Machine-learning estimates, not calculations

| Crystal | Case | Method | Binding energy with the Fermi level at mid-gap [eV] |
|---|---|---|---|
| β-Ga2O3 | Ga_i interstitial beside a P_O substitution | estimated HSE06 | 1.05 |